Properties predicted by machine learning for materials that may not exist:

Fm-3m MgS(100) on I4/mcm Ba3SiO5(112) was studied in ML-r²SCAN+rVV10, where its potential step due to the interface dipole equals 2.49 eV.